{"compound": "tetragonal BaSrTi2O6(110) [perovskite (100)]/tetragonal CuInSe2(110) interface", "method": "ML-r2SCAN+rVV10", "remark": "this method failed a lab check", "interfacial work of separation [J/m^2]": 0.7}
{"compound": "orthorhombic CuTe(001)/hexagonal Zr2N2S(0001) interface", "method": "ML-r2SCAN+rVV10", "remark": "this method failed a lab check", "interfacial work of separation [J/m^2]": 0.4}